Neural-network predictions for possibly hypothetical materials (not simulated directly)

crystal & space group & functional & states at the Fermi level [per eV per atom] \\
\hline
strontium-intercalated graphite (C$_{6}$Sr) & - & ML-r²SCAN & 0.231 \\
AgO$_{2}$V & Pmma, No. 51 & ML-r²SCAN & 0.199 \\
Mn$_{4}$Si$_{5}$ & P2$_{1}$/m, No. 11 & ML-r²SCAN & 0.284 \\
BiNb4Se8 & Imm2 & ML-r²SCAN & 0.396 \\
AgMn$_{2}$PdSi$_{4}$ & Amm2, No. 38 & ML-r²SCAN & 0.296 \\
Ca$_{2}$O$_{9}$W$_{3}$ & I23, No. 197 & ML-r²SCAN & 0.144 \\
Al$_{12}$Cu$_{3}$Hf$_{2}$Ti$_{9}$Y$_{4}$ & P$\bar{4}$m2, No. 115 & ML-r²SCAN & 0.571 \\
Sr4Mg3Au & P4/mmm & ML-r²SCAN & 0.84 \\
CuMgNi$_{2}$ & Fm$\bar{3}$m, No. 225 & ML-r²SCAN & 0.466 \\
Au4Ga5Al & C2/m & ML-r²SCAN & 0.324 \\
AgC$_{2}$La$_{2}$ & C2/c, No. 15 & ML-r²SCAN & 0.567 \\
TiGa4Ge3W6 & R-3m & ML-r²SCAN & 0.363 \\
IrSn$_{5}$ & P4/mmm, No. 123 & ML-r²SCAN & 0.455 \\
Nd3Cr4Ni2Ge6 & P21212 & ML-r²SCAN & 0.401 \\
Ag$_{7}$BaCu$_{2}$O$_{24}$Ta$_{6}$ & Amm2, No. 38 & ML-r2SCAN+U & 0.143 \\
Ho3Co2Ga3 & Cmcm & ML-r²SCAN & 0.568 \\
PtV$_{5}$ & I4/mcm, No. 140 & ML-r²SCAN & 0.704 \\
AgIn$_{2}$Sr & R$\bar{3}$m, No. 166 & ML-r²SCAN & 0.431 \\
CaRh$_{3}$Ta$_{2}$ & P4/mmm, No. 123 & ML-r²SCAN & 0.79 \\
Ta2Mg5 & R-3m & ML-r²SCAN & 0.476 \\
Au$_{5}$Pd$_{6}$Te & Immm, No. 71 & ML-r²SCAN & 0.327 \\
CFe$_{2}$Mn$_{8}$Si$_{5}$SnY$_{4}$ & Cm, No. 8 & ML-r²SCAN & 0.472 \\
Ag$_{18}$Al$_{6}$Co$_{12}$Cu$_{4}$Sn$_{5}$ & C2/m, No. 12 & ML-r²SCAN & 0.359 \\
As$_{3}$CTe$_{4}$Y$_{8}$ & R$\bar{3}$m, No. 166 & ML-r2SCAN+rVV10 & 0.375 \\